{"formula": "single-layer ZrS2 supported on TiN(100)", "xc": "ML-r2SCAN+rVV10", "unrelaxed work of separation W_sep [J m-2]": 1.13}